Estimates only: a machine-learned model predicted what each named method would give, and no value below is a calculation or measurement. Some random noise has been added.

The energy of segregation (dopant at the optimal interface site minus dopant in the semiconductor) obtained with ML-estimated r2SCAN for the Ta (bcc)/Ge(111) heterointerface hosting Be occupying one Ge site (remark: an idealized interface) is 0.0 eV.
Using ML-estimated HSE06, we find that the neutral-state binding energy for N substituting for O immediately neighbouring the Ca_Sc substitutional defect in Sc2O3 (Ia-3) is about 0.48 eV.
With ML-estimated r2SCAN+rVV10, the work of separation for the Ir(111)/delafossite-type PtCoO2(01-12) boundary decorated with 1.3e15 H atoms per square centimetre (remark: this method has passed no lab check, and failed one on pairs that react) is about 1.54 J/m2.
[ML-estimated r2SCAN] The relaxed work of separation (cost per unit area of detaching the film, with the impurity on the more favourable face) for Fe(110) on MoB(112) (α-MoB structure) with 6.1 atoms of N per square nanometre trapped beneath the film (remark: not checked against measurements) is 3.2 J/m².
System: the Sb-on-Si substitution at the plane of contact between Mo3Ge and Si(110) (remark: an idealized interface); functional: ML-estimated r2SCAN; interface segregation energy (referenced to the dopant inside the semiconductor, negative if the best interface site attracts it): about -0.73 eV.
At the ML-estimated HSE06 level, the pair binding energy for MoS2 (P63/mmc) with the Te_S substitutional defect sitting right next to interstitial W (remark: all defects neutral) is -0.4 eV.
In the case of the dopant-decorated vacancy Ge2V in silicon after capturing an interstitial Na atom (remark: all defects neutral), the interstitial-to-cluster binding energy from ML-estimated HSE06 is 2.03 eV.
Evaluating the interstitial trapping energy (energy before capture minus energy after, neutral charge states throughout) for interstitial F bound to the vacancy-centred ZnV cluster in silicon with ML-estimated HSE06 gives 3.4 eV.
With the ML-estimated r2SCAN functional, the segregation energy (minimum dopant energy over interface sites minus its energy within the semiconductor) for the Sc interstitial in the interfacial region of WC/Si(111) (remark: an idealized interface) works out to about -1.6 eV.
For the 1NN complex of the Hf_Zn substitutional defect with a vacancy on the Zn sublattice in ZnTe, the binding energy (energy released when two neutral defects form a neutral pair) at the ML-estimated HSE06 level of theory is about 2.5 eV.
The ML-estimated r2SCAN+rVV10 data give the work of adhesion (energy per area to part the interface into relaxed surfaces, leaving the impurity where the energy is lower) for the W(110)/polar orthorhombic hafnia-type ZrO2(110) interface with 8.1 atoms of Cl per square nanometre (remark: this method failed a lab check: a work of adhesion's change between two substrates) as 0.40 J/m².
For reference, the ML-estimated HSE06 binding energy (neutral pair relative to its separate neutral parts, positive if bound) for one Ti atom in an interstitial position and C occupying one Zn site in adjacent positions in the ZnSe (F-43m) lattice is 3.92 eV.
The table lists the ML-estimated r2SCAN interfacial segregation energy for Mo3Si on Ge(001) with P occupying one Ge site at the interface (remark: an idealized interface) as -1.6 eV.
For the relaxed adhesion energy (work per area to split the interface, minimized over which surface keeps the impurity) for Ti(0001) on rock salt-type HfC(001) with B at a dose of 3.7e14 cm^-2 where the two meet (remark: this method has passed no lab check, and failed one on pairs that react), the ML-estimated r2SCAN+rVV10 value is about 3.7 J/m2.
System: rock salt-type HfC(001) covered first with O at a dose of 4.7e14 cm^-2 and then with Cd(0001) (remark: not checked against measurements); functional: ML-estimated r2SCAN; relaxed adhesion energy (work per area to split the interface, minimized over which surface keeps the impurity): 1.06 J/m2.
